# Learned estimates of DFT results for known or invented materials (not calculations)

We ran ML-HSE06, on the structure from r2SCANh on B6 Ca6 Cd1 Hf1 O18 in R-3, no. 148 and found that its optical dielectric constant ε<sub>∞</sub> calculated with HSE06 is 3.00.
When Si (100) (Fd-3m) grown on Ti<sub>5</sub>Te<sub>4</sub> (110) (I4/m) is calculated with ML-r2SCAN+rVV10 (remark: this method failed a lab check), the work per unit area to separate the interface into two free surfaces is 1.20 J m⁻².
When K6 Mg3 O16 Sn3 Sr2 in P2<sub>1</sub>/c, no. 14 is calculated with ML-r²SCAN, the CBM effective mass is 3.0 m_0.
We ran ML-r2SCAN+rVV10 on Mn2 S6 Zr1 in P-3m1, no. 164 and found that its B<sub>0</sub> is 38.0 GPa.
We ran ML-HSEsol on Mn1 P14 Sb2 Si1 in P1, no. 1 and found that its optical dielectric constant is 13.2.
We ran ML-r²SCAN on a neutral Te vacancy in Cu2In2Te5 in Pna21 (Te-rich) and found that its formation energy E<sub>f</sub> is 1.37 eV.
We ran ML-r2SCAN+rVV10 on Na3K3BaI8 in R-3m and found that its hole effective mass is 2.47 m_0.
When melt-quenched amorphous La/Al-doped B<sub>2</sub>O<sub>3</sub> (11 cation % La and 10 cation % Al) is calculated with ML-r2SCAN+rVV10 (remark: a learned potential made the glass), the tensile modulus is 50.6 GPa.
We ran ML-r²SCAN on a neutral vacancy on the S sublattice (V<sub>S</sub>) in Cu4 Ni1 S7 Si2 in P1, no. 1 (under sulfur-rich conditions) and found that its formation energy E<sub>f</sub> is 2.59 eV.
We ran ML-r²SCAN on a (111) slab of caesium oxide in Fm-3m, no. 225 and found that its energy of hydrogen adsorption with the regularized-restored SCAN (r²SCAN) functional is -0.21 eV.
We ran ML-r2SCAN+rVV10 on double-layer LiReO<sub>2</sub>F<sub>4</sub> (remark: this method failed a lab check) and found that its energy per unit area required to separate the layers is 0.296 J m⁻².
When a (01-11) slab of Cu5 Ga1 O4 in P-3m1, no. 164 is calculated with ML-r²SCAN, the surface energy is 0.65 J m⁻².